Estimated by a model fitted to DFT

ML-estimated hybrid DFT (HSE06) gives a complex of a Mg substitutional on Ga and a Nb substitutional on Ga (Mg<sub>Ga</sub>–Nb<sub>Ga</sub>) in β-gallium oxide a binding energy for Mg<sub>Ga</sub><sup>-</sup> + Nb<sub>Ga</sub><sup>2+</sup> -> (Mg<sub>Ga</sub>–Nb<sub>Ga</sub>)<sup>+</sup> (positive if bound) of 1.01 eV.

ML-estimated hybrid DFT (HSE06) predicts that V<sub>C</sub>-mediated In<sub>C</sub> diffusion in silicon carbide (P6<sub>3</sub>mc, no. 186) (4H, q = -1) has a migration barrier of 5.09 eV.

ML-estimated hybrid DFT (HSE06) predicts that a complex of a substitutional O dopant and an interstitial Na atom (O<sub>C</sub>–Na<sub>i</sub>) in carbon (Fd-3m, no. 227) has a binding energy for O<sub>C</sub><sup>2-</sup> + Na<sub>i</sub><sup>+</sup> -> (O<sub>C</sub>–Na<sub>i</sub>)<sup>-</sup> (positive if bound) of 5.1 eV.

ML-predicted DFT (r2SCAN) gives Au migration by the vacancy mechanism in Si (Fd-3m) (diamond-cubic, on Si's site, paired with a vacancy of Si, charge -1) a migration barrier of 1.53 eV.

surrogate hybrid DFT (HSE06) predicts that a complex of a K substitutional on Hf and the Zr vacancy (K<sub>Hf</sub>–V<sub>Zr</sub>) in ordered Hf<sub>0.5</sub>Zr<sub>0.5</sub>O<sub>2</sub> (Pc, no. 7) (alloy in an ordered configuration) has a binding energy for K<sub>Hf</sub><sup>-</sup> + V<sub>Zr</sub><sup>0</sup> -> (K<sub>Hf</sub>–V<sub>Zr</sub>)<sup>-</sup> (positive if bound) of 2.22 eV.

surrogate hybrid DFT (HSE06) predicts that a complex of a Mn substitutional on Zn and a Na substitutional on Zn (Mn<sub>Zn</sub>–Na<sub>Zn</sub>) in wurtzite zinc oxide has a binding energy for neutral pair from neutral constituents (positive if bound) of 1.64 eV.

ML-predicted DFT (r2SCAN) gives C migration by the interstitial mechanism in GeO2 (P42/mnm) (rutile, charge -2) a migration barrier of 1.8 eV.

estimated hybrid DFT (HSE06) gives a complex of a Ge substitutional on In and an interstitial Mn atom (Ge<sub>In</sub>–Mn<sub>i</sub>) in CuAu-I ordered In<sub>0.5</sub>Ga<sub>0.5</sub>As (P-4m2, no. 115) (alloy in an ordered configuration) a binding energy for Fermi level in the middle of the gap (positive if bound) of -0.08 eV.

surrogate hybrid DFT (HSE06) gives a complex of a Hf substitutional on Ga and a Mn substitutional on Ga (Hf<sub>Ga</sub>–Mn<sub>Ga</sub>) in wurtzite gallium nitride (P6<sub>3</sub>mc, no. 186) a binding energy for Hf<sub>Ga</sub><sup>+</sup> + Mn<sub>Ga</sub><sup>+</sup> -> (Hf<sub>Ga</sub>–Mn<sub>Ga</sub>)<sup>2+</sup> (positive if bound) of -0.23 eV.

ML-estimated hybrid DFT (HSE06) gives migration of the Sb interstitial in silica (P3<sub>2</sub>21, no. 154) (α-quartz, q = +5) a migration barrier of 1.69 eV.

surrogate DFT (r2SCAN) predicts that migration of the P interstitial in titanium dioxide (P4<sub>2</sub>/mnm, no. 136) (rutile, q = +3) has a migration barrier of 1.25 eV.

ML-hybrid DFT (HSE06) gives a complex of a Li substitutional on Al and a Li substitutional on Al (Li<sub>Al</sub>–Li<sub>Al</sub>) in corundum (alumina) a binding energy for Li<sub>Al</sub><sup>2-</sup> + Li<sub>Al</sub><sup>2-</sup> -> (Li<sub>Al</sub>–Li<sub>Al</sub>)<sup>4-</sup> (positive if bound) of -1.89 eV.

ML-predicted hybrid DFT (HSE06) gives a complex of an interstitial O atom and an interstitial O atom (O<sub>i</sub>–O<sub>i</sub>) in 2H-molybdenum disulfide (P6<sub>3</sub>/mmc, no. 194) a binding energy for neutral pair from neutral constituents (positive if bound) of 0.34 eV.

surrogate hybrid DFT (HSE06) gives a complex of a Ga substitutional on N and an interstitial C atom (Ga<sub>N</sub>–C<sub>i</sub>) in wurtzite aluminum nitride (P6<sub>3</sub>mc, no. 186) (remark: shallow levels aren't counted) a (2-/-) charge transition level above the VBM of 4.27 eV.

ML-hybrid DFT (HSE06) gives a complex of a Mo substitutional on Hf and an interstitial Cu atom (Mo<sub>Hf</sub>–Cu<sub>i</sub>) in monoclinic hafnium oxide (P2<sub>1</sub>/c, no. 14) (remark: shallow levels aren't counted) a (2-/0) charge transition level below the CBM of 0.72 eV.

estimated hybrid DFT (HSE06) gives a complex of a Ca substitutional on In and an interstitial Cr atom (Ca<sub>In</sub>–Cr<sub>i</sub>) in bixbyite indium oxide (Ia-3, no. 206) a binding energy for Ca<sub>In</sub><sup>0</sup> + Cr<sub>i</sub><sup>3+</sup> -> (Ca<sub>In</sub>–Cr<sub>i</sub>)<sup>3+</sup> (positive if bound) of 1.14 eV.

surrogate hybrid DFT (HSE06) gives a complex of a Si substitutional on Ce and an interstitial N atom (Si<sub>Ce</sub>–N<sub>i</sub>) in ceria (CeO<sub>2</sub>) (Fm-3m, no. 225) a binding energy for Si<sub>Ce</sub><sup>0</sup> + N<sub>i</sub><sup>5+</sup> -> (Si<sub>Ce</sub>–N<sub>i</sub>)<sup>5+</sup> (positive if bound) of 1.95 eV.

ML-estimated DFT (r2SCAN) gives migration of the H interstitial in indium phosphide (F-43m, no. 216) (zinc-blende, q = -1) a migration barrier of 1.17 eV.

ML-predicted DFT (r2SCAN) gives migration of the S interstitial in zinc telluride (F-43m, no. 216) (zinc-blende, q = +2) a migration barrier of 0.68 eV.

estimated hybrid DFT (HSE06) predicts that a vacancy of Zr next to interstitial K in monoclinic ZrO2 (P21/c) has a binding energy for V<sub>Zr</sub><sup>4-</sup> + K<sub>i</sub><sup>+</sup> -> (V<sub>Zr</sub>–K<sub>i</sub>)<sup>3-</sup> (positive if bound) of 2.84 eV.

surrogate DFT (r2SCAN) predicts that migration of the Sc interstitial in calcium fluoride (Fm-3m, no. 225) (fluorite-type, q = +1) has a migration barrier of 1.77 eV.

surrogate hybrid DFT (HSE06) predicts that a complex of a Na substitutional on Sn and a P substitutional on O (Na<sub>Sn</sub>–P<sub>O</sub>) in α-tin monoxide (P4/nmm, no. 129) (remark: shallow levels aren't counted) has a (-/0) charge transition level above the VBM of 0.4 eV.

ML-hybrid DFT (HSE06) predicts that a complex of an Ag substitutional on In and an As substitutional on Ga (Ag<sub>In</sub>–As<sub>Ga</sub>) in IGZO (P2/m, no. 10) (alloy in an ordered configuration) has a binding energy for neutral pair from neutral constituents (positive if bound) of 4.62 eV.

ML-hybrid DFT (HSE06) predicts that Nb on Zn's site next to interstitial Cu in zinc-blende ZnSe (F-43m) (remark: shallow levels aren't counted) has a (+/2+) charge transition level below the CBM of 0.97 eV.